Calculated results with some random noise added

When an empty Si lattice site and the Ge_Si substitutional defect side by side in diamond cubic Si in Fd-3m is calculated with approximate HSE06, the energy released by the reaction Ge_Si(0) + v_Si(0) → Ge_Si–v_Si(0) is 0.16 eV.
We ran approximate r2SCAN on the 0 state of Sn interstitial in Al2O3 in C2/m (θ-phase) and found that its migration enthalpy (along [0 1 0]) is 0.9 eV.
We ran approximate HSE06 on phosphorus at a nitrogen site beside lithium in place of one gallium atom in wurtzite GaN (remark: Li_Ga–P_N can rearrange into a lower defect) and found that its binding energy (positive if they attract) (between neutral defects) is 1.44 eV.
We ran approximate HSE06 on Al occupying one Si site and substitutional Si on the C site on neighbouring sites in 4H-SiC and found that its thermodynamic +1/0 level above the valence band is 0.81 eV.
When a chlorine atom occupying an oxygen site paired with tantalum in place of one zirconium atom in m-ZrO2 is calculated with approximate HSE06, the stabilization energy of the pair in Cl_O(0) + Ta_Zr(0) → Cl_O–Ta_Zr(0) is -0.12 eV.
We ran approximate HSE06 on a C_N substitution paired with N at an O site in orthorhombic Si2N2O and found that its binding energy (attraction positive) for C_N(0) + N_O(+1) → C_N–N_O(+1) is 0.9 eV.
We ran approximate HSE06 on a nearest-neighbor pair of a vacant Cd site and Na substituting for Cd in zinc-blende CdTe in F-43m and found that its ε(-1/-3) referenced to the valence band edge is 1.3 eV.
When the nearest-neighbour pair of the Mg-on-Si substitution and substitutional Hf on the Si site in α-quartz SiO2 is calculated with approximate HSE06, the reaction energy gain for Hf_Si(0) + Mg_Si(-1) → Hf_Si–Mg_Si(-1) is 0.45 eV.